{"compound": "amorphous GeSiSeS (atomic ratio Ge:Si:Se:S = 39:42:11:8)", "method": "ML-r2SCAN with HSE06's shift", "remark": "a learned potential made the glass; this method failed a lab check", "estimated E_Tauc [eV]": 0.94}
{"compound": "Rb7Na3HoBi3Se12S2", "space_group": "P2_1/c, no. 14", "method": "ML-HSE06", "remark": "4f levels left out", "estimated band gap Eg [eV]": 1.87}
{"compound": "CrBi11Se12O54", "space_group": "P1, no. 1", "method": "ML-r2SCAN+rVV10", "estimated band gap Eg [eV]": 2.15}
{"compound": "lutetium pyrosilicate", "space_group": "P4_12_12, no. 92", "method": "ML-evGW0", "estimated band gap Eg [eV]": 8.27}